At the ML-HSE06 hybrid DFT level, CrAgGeO₄ (Imma) shows a ΔHf of -1.56 eV atom⁻¹. At the ML-r2SCAN meta-GGA level, Sr2PdSn2 (C2/m) shows a ΔHf of -0.78 eV atom⁻¹. According to ML-r2SCAN with hybrid band edges, single-layer MoSe₂ with a Hf₀.₇Si₀.₃O₂ overlayer (remark: a learned potential made the glass; this method failed a lab check) has a conduction band offset of Hf₀.₇Si₀.₃O₂ with respect to MoSe₂ of 1.96 eV. According to ML-DD-RSH-CAM, a Ba-on-Si antisite in TiBa₂SiP₄ (F222) (remark: further charges may be stable) has a trap level Et − Ev (+/0) of 0.45 eV. At the ML-HSE06 hybrid DFT level, VTiLi₂O₄ (Pnma) shows an estimated electronic band gap of 1.47 eV. According to ML-HSE06 hybrid DFT, MgCu₂GeO₄(010) (P2/m) (from the bulk band edges) has an IP of 5.29 eV. According to ML-r2SCAN+rVV10, NpTlH₂Cl₈ (P1̄) has an effective hole mass of 8.3 m_e. At the ML-r2SCAN meta-GGA level, Al₃GaNi₂Sc₂ (Cm) shows a shear modulus of elasticity of 70 GPa. At the ML-r2SCAN with HSE06's shift level, amorphous Hf₂₉Ba₈.₂O₅₅.₉N₆.₉ (remark: a learned potential made the glass; this method failed a lab check) shows an estimated optical band gap (Tauc) of 4.28 eV. According to ML-r2SCAN meta-GGA, a film of TiSb₂ on CdZnTe₂ (110) has an interfacial energy γ of 0.79 J/m². At the ML-r2SCAN0 level, CdSrO₂ (P4/mmm) shows an electronic contribution to the dielectric constant of 4.12. At the ML-r2SCAN meta-GGA level, HfScSb (P4/nmm) shows a ΔHf of -0.76 eV atom⁻¹. At the ML-r2SCAN+rVV10 level, Zr(TeO3)2 (P21) shows a shear modulus of elasticity of 24.7 GPa. According to ML-r2SCAN meta-GGA, MoFeNaO₅ (C2/c) has an electron effective mass m* of 2.38 m_e. At the ML-r2SCAN meta-GGA level, AlRbCs₂I₆ (Fm3̄m) shows an electronic contribution to the dielectric constant of 3.26. According to ML-r2SCAN meta-GGA, a neutral missing O atom in CaLi₂SiO₄ (Pmn2₁) (at the O-rich extreme) has a ΔEf of 6.30 eV. According to ML-r2SCAN meta-GGA, Sr₃Ba₃Te₂S₂F₄ (P1̄) has an estimated electronic band gap of 2.58 eV. According to ML-r2SCAN meta-GGA, In₂Al₃GaFe₃(001) (C2) has a workfunction of 4.28 eV. At the ML-r2SCAN with HSE06 band edges level, a Cl-on-S antisite in SO₂Cl₂ (Fdd2) (remark: further charges may be stable) shows a trap level Et − Ev (+/0) of 1.96 eV. According to ML-r2SCAN+rVV10, BaWTeSeS₂ (P3m1) (absolute temperature 300 K) has a κL (isotopically pure) of 1.55 W m⁻¹ K⁻¹. At the ML-HSE06 + spin-orbit coupling level, Al0.3125Ga0.6875As0.5P0.5/Al0.375Ga0.625As on In0.25Al0.75As(001) (remark: this method failed a lab check) shows a conduction band offset of Al₀.₃₇₅Ga₀.₆₂₅As with respect to Al₀.₃₁₂₅Ga₀.₆₈₇₅As₀.₅P₀.₅ of 0.07 eV. At the ML-r2SCAN+rVV10 level, HgCs₂Sb₄S₈ (P1̄) shows an effective hole mass of 2.65 m_e. According to ML-r2SCAN meta-GGA, Al₅Fe₂Ti (I4/mmm) has a Drude plasma energy ħΩ_p of 3.14 eV. According to ML-r2SCAN meta-GGA, a neutral missing O atom in TaScO₄ (P2/c) (at the O-rich extreme) has a ΔEf of 6.62 eV. According to ML-r2SCAN meta-GGA, amorphous Zr41P31Fe28 oxide (remark: a learned potential made the glass) has a static dielectric constant ε0 of 12.7. According to ML-r2SCAN+U+rVV10, MgVSiO5 (Cc) has an estimated electronic band gap of 1.24 eV. At the ML-r2SCAN meta-GGA level, a neutral missing N atom in In₂La₂Sr₂N (I4₁/amd) (at the N-rich extreme) shows a ΔEf of 3.38 eV. At the ML-r2SCAN with HSE06's shift level, amorphous Sn58Al29Zn13 oxide (remark: a learned potential made the glass; this method failed a lab check) shows an estimated optical band gap (Tauc) of 2.70 eV. At the ML-HSE06 hybrid DFT level, IrGaInO₆(112̄0) (P3̄1c) (from the bulk band edges) shows an IP of 7.66 eV. According to ML-r2SCAN meta-GGA, ZnPd₂Nb(201) (P4/mmm) has a surface formation energy of 1.94 J/m². At the ML-r2SCAN+rVV10 level, amorphous Al₂₀.₇Si₁₈.₃O₄₇.₆N₁₃.₄ (remark: a learned potential made the glass) shows a Young modulus of 141 GPa. At the ML-r2SCAN+U, with HSE06's ε∞ level, MgFeSi2O6 (C2/c) shows a static k value of 7.2.